crystal; symmetry; method; result
RbAg3GeS6; #2; ML-HSE; clamped-ion dielectric permittivity ε(∞) 5.6
Li2CdAl4Te8; #5; ML-r2SCAN and r2SCAN+rVV10; clamped-ion dielectric permittivity ε(∞) 6.3
Hg4TiSe4; #121; ML-r²SCAN; electronic part of the relative permittivity at the r²SCAN level 10
BaNiSi4O10; #130; ML-HSE; clamped-ion dielectric permittivity ε(∞) 2.6
SrLi4CoW3F24; #2; ML-r2SCAN+U and HSE06; clamped-ion dielectric permittivity ε(∞) 2.2
double perovskite Sr2LuNbO6; -; ML-r²SCAN; electronic part of the relative permittivity at the r²SCAN level 4.3
LiIn3AlP3TeS; #44; ML-HSE; clamped-ion dielectric permittivity ε(∞) 7.3
ScSn3F15; R-3c; ML-r²SCAN; clamped-ion dielectric permittivity ε(∞) 2.2